Learned estimates of DFT results for possibly hypothetical materials

| crystal | symmetry | case | functional | result |
|---|---|---|---|---|
| orthorhombic CaCu₅Al₇ | No. 44 | (116) facet | ML-RPBE | Ead of H using RPBE -0.32 eV |
| trigonal TmLaBi₂ | No. 164 | (101̄0) facet | ML-RPBE | Ead of N using RPBE -0.15 eV |
| tetragonal CdSiSb₂ | No. 122 | (100) facet | ML-RPBE | energy of adsorption of OH (GGA-RPBE) -0.59 eV |
| rhombohedral Ta₁₆CuSi₄N₈Se₈ | No. 160 | (101̄1) facet | an ML model of the study of adsorption in HSE06 (starting from r2SCAN's structures) | ΔE_O* (HSE06) -1.20 eV |